A fitted model's guesses for possibly hypothetical materials (not first-principles results)

| Formula | Symmetry | Functional | Hole mass [m_e] |
|---|---|---|---|
| RbLi15BiAs3O18 | P-1, triclinic | ML-r²SCAN | 8.7 |
| Cd(C2H6OBi)2(BiCN)2 | P-1, triclinic | ML-r2SCAN+rVV10 | 1.22 |
| Rb2NpPuSe4 | P2/m, monoclinic | ML-r2SCAN+rVV10 | 0.90 |
| RbBe2VF8 | R-3 | ML-r2SCAN+U | 35 |